crystal  symmetry  case  method  remark  result
CuIrMg  Cmcm  (130) facet  ML-r²SCAN  -  surface energy 1.6 J/m²
amorphous As10Sb11S79 (at.%)  -  -  ML-r²SCAN  a learned potential made the glass  static relative permittivity εr 9
CaMn(PO4)2  P-3  (11-20) surface, from the bulk band edges  ML-r²SCAN  -  VBM depth below vacuum 8.7 eV
amorphous (SrO)0.974(Na2O)0.026  -  -  ML-r2SCAN+rVV10  a learned potential made the glass  Young modulus 49 GPa
C8H10Br2AlS  P-1  -  ML-r2SCAN+rVV10  -  effective mass of holes 6 m_e
In0.4375Ga0.5625As/In0.375Al0.625As0.875Sb0.125 on InP(001)  -  -  ML-HSE06 + spin-orbit coupling  this method failed a lab check  hole barrier from the first layer into the second layer 0.2 eV
Ca6S8Zr  Fm-3m  S-site Br (Br_S)  ML-HSE  further charges may be stable  donor level (1+/0) above Ev 2.9 eV
amorphous Ga23Ge6Si43Sb28 (at.%)  -  -  ML-r2SCAN+D3  a learned potential made the glass  per-atom formation energy -0.2 eV per atom
HfIr2Mg  Fm-3m  (210) facet  ML-r²SCAN  -  vacuum work function 3.9 eV
Co2SiV3(PO4)6  P-1  -  ML-r2SCAN+U  -  effective mass of holes 19 m_e
Pd9PtY2  Cmcm  -  ML-r²SCAN  -  heat of formation -0.6 eV per atom
GaInSe2  R3m  -  ML-HSE  -  electronic contribution to the dielectric constant 7.1